Estimated by a model fitted to DFT

With ML-estimated r2SCAN, we obtain for As migration by the interstitial mechanism in SiC (P63mc) (4H, charge -1) a migration enthalpy of 1.9 eV.